Machine-learning estimates, not calculations

Os(0001) grown on SrGa4O7(100); ML-estimated r2SCAN+rVV10 (remark: this method failed a lab check: work of separation); work of separation: 2.76 J/m²
Fm-3m CaO(100) on R-3c GaF3(10-14); ML-estimated r2SCAN+rVV10; work of separation: 0.7 J/m²
Pt(111) on MoSi2(001) (molybdenum disilicide structure); ML-estimated r2SCAN+rVV10 (remark: this method has passed no lab check, and failed one on pairs that react); work of separation: 4.86 J/m²
TaP(101) grown on BaZnOS(010); ML-estimated r2SCAN+rVV10 (remark: this method failed a lab check: work of separation); work of separation: 0.79 J/m²
SrSnO3(001) grown on Pb2O3(100); ML-estimated r2SCAN+rVV10; work of separation: 0.98 J/m²
Pnma YF3(101) on P4mm PbTiO3(100); ML-estimated r2SCAN+rVV10; work of separation: 0.82 J/m²
AuBr(001) grown on Sr2Nb2O7(010); ML-estimated r2SCAN+rVV10; work of separation: 0.23 J/m²
La2O2Te(103) grown on KLaS2(10-14); ML-estimated r2SCAN+rVV10; work of separation: 0.95 J/m²
NbIr3(110) grown on monoclinic MoO2(10-1); ML-estimated r2SCAN+rVV10; work of separation: 2.82 J/m²
Pnma MoO3(100) on F-43m AlP(100); ML-estimated r2SCAN+rVV10; work of separation: 1.61 J/m²
Er(0001) grown on VTc(110); ML-estimated r2SCAN+rVV10; work of separation: 3.72 J/m²
MgAl2O4(001) with an Ag(001) overlayer; ML-estimated r2SCAN+rVV10 (remark: this method failed a lab check: a work of adhesion's change between two substrates); work of separation: 0.72 J/m²
R-3m RbNdSe2(10-14) on Pa-3 RuTe2(100); ML-estimated r2SCAN+rVV10; work of separation: 0.44 J/m²
I4/mmm TiAl3(101) on Pnma PtSi(101); ML-estimated r2SCAN+rVV10; work of separation: 3.3 J/m²
KDyS2(10-14) grown on SiSe2(010); ML-estimated r2SCAN+rVV10; work of separation: 0.27 J/m²
ZrRh3(100) grown on PrOI(001); ML-estimated r2SCAN+rVV10 (remark: this method failed a lab check: work of separation); work of separation: 1 J/m²
tetragonal zirconia-type HfO2(001) with a K(110) overlayer; ML-estimated r2SCAN+rVV10 (remark: this method failed a lab check: a work of adhesion's change between two substrates); work of separation: 0.76 J/m²
Ca3SnO(100) grown on Ca3BiN(100); ML-estimated r2SCAN+rVV10; work of separation: 2.36 J/m²
ScGe(111) grown on Mg(0001); ML-estimated r2SCAN+rVV10; work of separation: 1.42 J/m²
PdAs2(100) grown on LaSeF(10-10); ML-estimated r2SCAN+rVV10 (remark: this method failed a lab check: work of separation); work of separation: 0.61 J/m²
ZrNi3(10-10) grown on ZrSi(010); ML-estimated r2SCAN+rVV10; work of separation: 4.07 J/m²
NiGe(011) grown on Cs2PtC2(11-20); ML-estimated r2SCAN+rVV10 (remark: this method failed a lab check: work of separation); work of separation: 1.11 J/m²
ErSb(100) grown on Fe3O4(100); ML-estimated r2SCAN+rVV10; work of separation: 2.02 J/m²
KPrO2(0001) grown on SrV2O6(001); ML-estimated r2SCAN+rVV10; work of separation: 0.68 J/m²